Surrogate-model predictions

* zinc-blende BAs, extra Ni atom between lattice sites next to interstitial Co: ML-HSE06 binding energy (Fermi level at mid-gap) 0.17 eV
* θ-Al2O3, complex of nitrogen in place of one oxygen atom and a Ni_i interstitial: ML-HSE06 neutral binding energy 2.38 eV